# Properties predicted by machine learning (not calculations)

When In0.25Ga0.75As0.1875P0.8125/GaAs0.625Sb0.375 on In0.625Al0.375P(001) is calculated with ML-HSE06 + SOC (remark: this method failed a lab check), the hole barrier from the first layer into the second is -0.69 eV.
We ran ML-HSE06 + SOC on a Ga0.125In0.875As/In0.5625Al0.4375As0.9375P0.0625 heterostructure (substrate: InP(110)) (remark: this method failed a lab check) and found that its hole barrier from the first layer into the second is 0.39 eV.
When a Mg0.375Cd0.625Te/Hg0.375Cd0.625Se0.5625Te0.4375 heterostructure (substrate: MgTe(110)) is calculated with ML-HSE06 + SOC (remark: this method failed a lab check), the hole barrier from the first layer into the second is -0.15 eV.
When an AlP0.625As0.375/AlP0.6875As0.3125 heterostructure (substrate: GaAs(001)) is calculated with ML-HSE06 + SOC (remark: this method failed a lab check), the hole barrier from the first layer into the second is 0.02 eV.
When Al0.75Ga0.25N/Cd0.0625Zn0.9375O on GaN(0001) is calculated with ML-HSE06 + SOC (remark: this method failed a lab check), the hole barrier from the first layer into the second is -0.54 eV.
When In0.375Al0.4375Ga0.1875As0.3125Sb0.6875/In0.625Al0.0625Ga0.3125As on InP(110) is calculated with ML-HSE06 + SOC (remark: this method failed a lab check), the hole barrier from the first layer into the second is 0.59 eV.
When In0.875Ga0.125As0.4375P0.5625/InP on GaAs(001) is calculated with ML-HSE06 + SOC (remark: this method failed a lab check), the hole barrier from the first layer into the second is 0.28 eV.
We ran ML-HSE06 + SOC on an AlSb/Al0.4375Ga0.5625As0.5625Sb0.4375 heterostructure (substrate: GaSb(001)) (remark: this method failed a lab check) and found that its hole barrier from the first layer into the second is -0.10 eV.
We ran ML-HSE06 + SOC on a Zn0.6875Hg0.3125Se/Al0.5In0.5As0.5Sb0.5 heterostructure (substrate: InP(001)) (remark: this method failed a lab check) and found that its hole barrier from the first layer into the second is -0.89 eV.
We ran ML-HSE06 + SOC on a GaSb/In0.4375Al0.3125Ga0.25As heterostructure (substrate: GaSb(001)) (remark: this method failed a lab check) and found that its hole barrier from the first layer into the second is 0.55 eV.
When a Ga0.8125In0.1875P/Hg0.1875Zn0.1875Mg0.625S heterostructure (substrate: GaAs0.375P0.625(001)) is calculated with ML-HSE06 + SOC (remark: this method failed a lab check), the hole barrier from the first layer into the second is 1.27 eV.
When GaN/Mg0.125Zn0.875O on AlN(0001) is calculated with ML-HSE06 + SOC (remark: this method failed a lab check), the hole barrier from the first layer into the second is 0.00 eV.